{"compound": "trigonal Gd₇Zr₃ZnNi₇P₁₄", "space_group": "P31m", "method": "ML-r²SCAN, quasi-harmonic to first order", "direction-averaged linear expansion coefficient αL(300 K) computed with the r2SCAN functional [ppm/K]": 9.9}
{"compound": "Ba5Sr10Al3Zn6", "space_group": "Amm2", "method": "ML-r2SCAN", "bulk modulus K [GPa]": 18.7}
{"compound": "rhombohedral KCa₄B₃N₆", "space_group": "R-3m", "method": "ML-r2SCAN", "r2SCAN high-frequency relative permittivity": 3.85}
{"compound": "trigonal ordered Mg₀.₁₂₅Zn₀.₈₇₅O", "space_group": "P3m1", "system": "N-for-O substitution (N_O), Δμ at the growth limit of lowest defect ΔHf", "method": "ML-r²SCAN with HSE06 band edges", "remark": "further charges may be stable", "ΔHf (EF = E_VBM + Eg/2) [eV]": 2.43}
{"compound": "cubic ordered Mg₀.₇₅Zn₀.₂₅Se", "space_group": "P-43m", "system": "(210) surface plane", "method": "ML-r2SCAN", "surface energy per unit area [J/m²]": 0.74}
{"compound": "amorphous Si₀.₈₁Ge₀.₁₉O₂", "method": "ML-r²SCAN+rVV10", "remark": "a learned potential made the glass", "elastic modulus [GPa]": 63}
{"compound": "rhombohedral La₂O₃", "space_group": "R-3c", "system": "absolute temperature 300 K", "method": "ML-r2SCAN", "κL (isotopically pure) [W/m·K]": 5.7}
{"compound": "ML GaSe/AuIn₂ (111) interface", "method": "ML-r²SCAN+rVV10", "Wad (unrelaxed) [J/m²]": 0.30}
{"compound": "Ta₀.₈Hf₀.₂O₂.₄/GaN stack", "method": "ML-r²SCAN with hybrid band edges", "remark": "a learned potential made the glass; this method failed a lab check", "conduction band offset (insulator minus the semiconductor) [eV]": 1.36}
{"compound": "tetragonal Mg₂CdP₂", "space_group": "I-42d", "system": "(110) surface plane", "method": "ML-r2SCAN", "ionization potential [eV]": 5.10}
{"compound": "Ge/Cd0.125Mg0.875S on InP(001)", "method": "ML-HSE06 + spin-orbit coupling", "remark": "this method failed a lab check", "conduction-band edge of the second layer above that of the first layer [eV]": 0.69}
{"compound": "MoSbPTe2", "space_group": "P3m1", "method": "ML-HSE06+D3", "estimated band-gap energy [eV]": 0.61}
{"compound": "GaSb₀.₅P₀.₅/Zn₀.₇₅Hg₀.₂₅Se heterojunction (substrate: GaAs(110))", "method": "ML-HSE06 + spin-orbit coupling", "remark": "this method failed a lab check", "conduction-band edge of the second layer above that of the first layer [eV]": -0.50}
{"compound": "Sc (0001)/Ni₂Si (210)", "method": "ML-r²SCAN+rVV10", "remark": "this method failed a lab check", "ideal work of separation (W_sep) [J/m²]": 3.97}
{"compound": "AlFeCu2O5", "space_group": "P21/m", "method": "ML-r²SCAN+U", "effective mass of electrons [m_e]": 7.7}
{"compound": "trigonal La₂O₃ (0001)/orthorhombic Ag₂GeS₃ (100), lattice match 2", "method": "ML-r²SCAN+rVV10 with HSE06 band edges", "valence-band edge of the film above that of the substrate [eV]": -0.88}